These calculated values have been blurred a little, so none is exact.

Next is a complex of B incorporated on the Al sublattice and a N monovacancy (BAl–VN) in wurtzite aluminum nitride (P63mc, No. 186) (remark: B_Al–v_N can rearrange into a lower defect), where approximate hybrid DFT (HSE06) puts the metastable transition level below conduction band (-1/-2) at -0.41 eV.
Note that the approximate hybrid DFT (HSE06) energy relative to the main interface site (as an interstitial, in the interface) for the AlAs/GaAs(001) heterojunction with an interfacial H interstitial (1.56×10¹⁴ per cm²) (remark: a nearly equal site gives another shift) is about -0.01 eV.
Based on approximate r2SCAN+rVV10 with HSE06 band edges, the valence offset (film less substrate) for F-43m BeS(110) on Pm-3m TlBr(110) is estimated at -0.2 eV.
Applied to cubic TaN(100) on perovskite YScO3(100) (remark: this method failed a lab check: a barrier's change between two metals on one substrate), approximate r2SCAN+rVV10 with HSE06 band edges gives the hole barrier as 4.23 eV.
The approximate DFT (r2SCAN) partition energy (inside Al0.25Ga0.75N less inside GaN) for B substituting for Al or Ga at the Al0.25Ga0.75N/GaN(0001) interface (2.85×10¹⁴ per cm²) is about -0.2 eV.
The approximate r2SCAN (VASP, relaxed, k points: 4) prediction for the shift of the electron barrier of a-Zr0.50Si0.50/Si contact sample 2 with interstitial P in the film (site 2, neighbors: 3 Zr, 3 Si) is 0.2 eV.
For the shift of the electron barrier for sample 1 of silicon contacted by amorphous Ti0.62Si0.38 with the Si atom at site 3 of plane 2 (adjacent to 1 Ti and 4 Si) replaced by C, the approximate HSE06+SOC value is 0.2 eV.
At the approximate HSE06+SOC level, the hole barrier from the first layer into the second for the Zn0.0625Cd0.9375S0.6875Se0.3125/CdMgSe (Cd content 18.75%) interface on InP(001) is about 0.20 eV.
